Estimated by a model fitted to DFT

1. ScAl3 (111)/Zr3GeO8 (101): estimated r2SCAN+rVV10 (remark: this method failed a lab check: work of separation) separation work 1.8 J/m²
2. Zr2Se (100)/β-W (110): estimated r2SCAN+rVV10 separation work 2.8 J/m²
3. HoS (100)/K3OI (100): estimated r2SCAN+rVV10 (remark: this method failed a lab check: work of separation) separation work 1.4 J/m²
4. IrSi (101)/BaS (100): estimated r2SCAN+rVV10 (remark: this method failed a lab check: work of separation) separation work 0.8 J/m²